# Machine-learning estimates for known or invented materials (not simulated directly)

- Rh$_3$Au deposited on a-ZrO$_2$, with 4.5 interfacial O atoms per nm²: ML-DFT (r2SCAN) (remark: a learned potential made the glass; this method failed a lab check) eWF 5.55 eV
- Ti$_5$Al$_2$C$_3$ (0001) grown on AlInN$_2$ (010) [wurtzite (10-10)]: ML-r2SCAN+rVV10 (remark: this method failed a lab check) separation work 3.90 J/m²
- NaTaO$_3$/CaSnO$_3$ interface on NaNbO$_3$(001): an ML model of a dielectric-dependent hybrid + spin-orbit coupling (remark: this method failed a lab check) conduction band step from the first layer to the second layer 0.40 eV
- Cs$_3$BS$_3$(041) slab in Pbam, from the bulk band edges: ML-r2SCAN+rVV10 ionisation energy 3.67 eV
- PdAu$_3$Ga$_2$ in C2/m: ML-DFT (r2SCAN) shear modulus μ 25.5 GPa
- amorphous Fe41Al19Hf20W20: ML-DFT (r2SCAN) (remark: a learned potential made the glass) per-atom formation energy 0.09 eV atom⁻¹
- Mg$_2$CdZnS$_4$ in I$\bar{4}$2m, Sm on the Zn site: ML-r2SCAN with HSE06 band edges (remark: further charges may be stable; 4f levels left out) (0/+) CTL above the VBM 3.36 eV
- SrDyScSe$_4$ in P2/m: ML-r2SCAN, quasi-harmonic to first order r²SCAN orientation-averaged coefficient of linear thermal expansion at 300 K 12.1 ppm/°C